Compound & Symmetry & Case & Theory & Remark & Result \\
\hline
BaAs & C2/m & (20-1) surface plane, from the bulk band edges & ML-HSE06 & - & ionization potential 2.2 eV \\
La0.94Sr0.06O1.47 glass & - & - & ML-r2SCAN & a learned potential made the glass & DC dielectric constant 26 \\
Ti2InGa6AsN2O2 & R3m & - & ML-r2SCAN & - & enthalpy of formation -1.0 eV/atom \\
Bi3Cu3O11 & P6/mmm & - & ML-r2SCAN & - & shear modulus 57 GPa \\
NH4PO2 & P21/c & (100) surface plane, from the bulk band edges & ML-r2SCAN+rVV10 & - & ionization potential 5.9 eV \\
CaTa6C3Te6 & C2/m & - & ML-r2SCAN & - & predicted band gap 0.0 eV \\
amorphous Ge30In19Sb13Te38 & - & - & ML-r2SCAN with HSE06's shift & a learned potential made the glass; this method failed a lab check & predicted Tauc bandgap Eg 0.3 eV \\
1L Sb2Te3 in contact with Pt3Sn(111) & - & - & ML-r2SCAN+rVV10 with HSE06 band edges & this method failed a lab check & φBn 0.0 eV \\